| crystal | space group | method | vacuum work function [eV] |
|---|---|---|---|
| Sc9Nb9Bi6Pd2C2 (11-20) surface | P-3m1 | ML-r²SCAN | 3.57 |